Estimates for ideal, clean interfaces

V3B2(110) on a TiNiSn(110) substrate was studied in surrogate r²SCAN+rVV10 (remark: this method failed a lab check: work of separation), where its work of separation equals 4.56 J m⁻².
Within surrogate r²SCAN+rVV10, P42/mnm IrO2(100) on Pm-3m YbIn(110) is found to have a work of separation of 3.67 J m⁻².
CaGeN2(110) on a KYS2(0001) substrate was studied in surrogate r²SCAN+rVV10, where its work of separation equals 0.64 J m⁻².
Within surrogate r²SCAN+rVV10, Cr2AlC(0001) on a PbF2(111) substrate (remark: this method failed a lab check: work of separation) is found to have a work of separation of 1.33 J m⁻².
Within surrogate r²SCAN+rVV10, P63/mmc V2GaC(0001) on Pm-3m PrB6(111) is found to have a work of separation of 4.02 J m⁻².
Rb2HgO2(001) on a RbF(100) substrate was studied in surrogate r²SCAN+rVV10, where its work of separation equals 0.44 J m⁻².
Pt(111) on Si-ended W5Si3(110) (W5Si3 structure) was studied in surrogate r²SCAN+rVV10 (remark: this method has passed no lab check, and failed one on pairs that react), where its work of separation equals 4.28 J m⁻².
Within surrogate r²SCAN+rVV10, HfTe5(010) on a NiGe(101) substrate is found to have a work of separation of 0.98 J m⁻².